Machine-learning estimates, not calculations

formula, space group, case, method, remark, result
diamond cubic Si, Fd-3m, Cl interstitial paired with interstitial Na, estimated HSE06, -, binding energy for all-neutral constituents 0.6 eV
zinc-blende ZnSe, -, 0 state of vacancy-mediated C_Se (V_Se partner), ML-estimated HSE06, -, activation energy for migration 2.05 eV
alpha-Al2O3, R-3c, nearest-neighbor pair of a Mg atom occupying an Al site and a Li atom occupying an Al site, ML-estimated HSE06, -, "energy lowering upon pairing, Li_Al(+1) + Mg_Al(+1) → Li_Al–Mg_Al(+2) 0.56 eV"
InGaZnO4, P2/m, "Hf on Zn's site next to a vacancy of Zn, an ordered alloy", ML-predicted HSE06, -, binding energy of the complex formed via Hf_Zn(+2) + v_Zn(-1) → Hf_Zn–v_Zn(+1) 1.31 eV
β-Si3N4, -, complex of Zr occupying one Si site and the La_Si substitutional defect at nearest-neighbour separation, ML-estimated HSE06, -, binding energy of the pair in charge state -2 -0.14 eV
4H-SiC, -, F occupying one Si site and Lu occupying one C site on neighbouring sites, surrogate HSE06, shallow levels aren't counted, transition level above valence band (+1/0) 1.34 eV
monoclinic HfO2, P21/c, Cr_i-K_i complex, ML-predicted HSE06, shallow levels aren't counted, depth of the +5/+4 level below the CBM 4.75 eV
monoclinic ZrO2, -, Be_Zr-Ca_Zr complex, ML-predicted HSE06, -, reaction energy gain for Be_Zr(0) + Ca_Zr(0) → Be_Zr–Ca_Zr(0) 1.54 eV
Cu2O, Pn-3m, N_O-V_O complex, surrogate HSE06, -, pair binding energy at total charge -1 0 eV
rhombohedral LaAlO3, R-3c, complex of Sb at an Al site and Sn substituting for La, estimated HSE06, -, binding energy (positive if they attract) (Sb_Al(+2) + Sn_La(+1) → Sb_Al–Sn_La(+3)) -0.01 eV
zinc-blende GaAs, F-43m, Te on As's site next to interstitial F, ML-predicted HSE06, -, "energy lowering upon pairing, Te_As(+1) + F_i(-1) → Te_As–F_i(0) 0.44 eV"
diamond, -, P on C's site next to interstitial H, surrogate HSE06, -, stabilization energy of the pair in P_C(+1) + H_i(-1) → P_C–H_i(0) 1.49 eV
hexagonal La2O3, -, nearest-neighbour configuration of W substituting for La and the Re-on-La substitution, surrogate HSE06, -, E_B (neutral) 1.22 eV
fluorite CeO2, -, nearest-neighbour configuration of the Mo-on-Ce substitution and the Be-on-Ce substitution, ML-estimated HSE06, -, binding energy associated with Be_Ce(-2) + Mo_Ce(+1) → Be_Ce–Mo_Ce(-1) 0.71 eV
zincite (ZnO), -, nearest-neighbor pair of a Na_i interstitial and substitutional fluorine on the oxygen sublattice, ML-predicted HSE06, -, binding energy of the neutral pair -0.53 eV
beta-Ga2O3, C2/m, Ca in place of one Ga atom paired with interstitial Cu, ML-estimated HSE06, shallow levels aren't counted, "+2/+1 level, VBM-referenced 0.3 eV"